Approximate values from a learned model for known or invented materials (not simulated directly)

Q: What does ML-r²SCAN give for ScCoGeMoIr (Amm2)?
A: The compression modulus is 192 GPa.

Q: What does ML-r²SCAN give for CuZn₂GaSe₄ (#82)?
A: The compression modulus is 68 GPa.

Task: estimate the ML-r²SCAN+rVV10 result for C5H11O3ZnN (I-4).
Answer: compression modulus 17.1 GPa

Q: What does ML-r²SCAN give for Gd3CdO (Pm-3m)?
A: The compression modulus is 77 GPa.

Task: estimate the ML-r²SCAN result for NaTeOF₅ (#1).
Answer: compression modulus 15.3 GPa

Q: What does ML-r²SCAN give for Ni₃AuAl₂ (#123)?
A: The compression modulus is 180 GPa.

Q: What does ML-r²SCAN+rVV10 give for RbCaSbSe₃ (#1)?
A: The compression modulus is 20.7 GPa.

Task: estimate the ML-r²SCAN result for Sr₁₂CrAsW₁₀O₄₈ (#62).
Answer: compression modulus 79 GPa